These calculated values have been blurred a little, so none is exact

[approximate HSE06] 4H-SiC (P63mc, hexagonal), As_{Si}–Ge_{Si} center: association energy for (As_{Si}-Ge_{Si})• formed from As_{Si}• + Ge_{Si}× (energy released on pairing) = -0.24 eV
[approximate HSE06] o-HfO2 (Pca21, orthorhombic), F_{O}–O_{i} center (remark: the host may rearrange around F_O–O_i(+2)): association energy for (F_{O}-O_{i})•• formed from F_{O}• + O_{i}• (energy released on pairing) = -0.23 eV